Output of a DFT surrogate for known or invented materials.

| Crystal | Theory | Remark | Modulus of elasticity in tension [GPa] |
|---|---|---|---|
| amorphous Fe74B17Zr9 | ML-r2SCAN | a learned potential made the glass; the modulus is about 15% above a fully relaxed glass's | 152 |
| SiCN glass (atomic ratio Si:C:N = 45:47:8, ρ = 2.371 g/cm³) | ML-r2SCAN+rVV10 | a learned potential made the glass | 199 |
| niobium gallium oxide glass (Ga/(Nb+Ga) = 0.39) | ML-r2SCAN+rVV10 | a learned potential made the glass | 72 |
| amorphous As26Si10Se42S22 | ML-r2SCAN+rVV10 | a learned potential made the glass | 13.3 |
| tantalum aluminum hafnium zirconium oxide glass (Al/(Ta+Al+Hf+Zr) = 0.26, Hf/(Ta+Al+Hf+Zr) = 0.14, Zr/(Ta+Al+Hf+Zr) = 0.13) | ML-r2SCAN+rVV10 | a learned potential made the glass | 115 |
| gallium silicon tungsten indium oxide glass (Si/(Ga+Si+W+In) = 0.22, W/(Ga+Si+W+In) = 0.2, In/(Ga+Si+W+In) = 0.05) | ML-r2SCAN+rVV10 | a learned potential made the glass | 61 |
| Ge–Si–P glass (21 at.% Ge, 70 at.% Si and 9 at.% P) | ML-r2SCAN+rVV10 | a learned potential made the glass | 94 |
| Sn–Sb–Te–Se glass (12 at.% Sn, 10 at.% Sb, 74 at.% Te and 4 at.% Se) | ML-r2SCAN+rVV10 | a learned potential made the glass | 21.8 |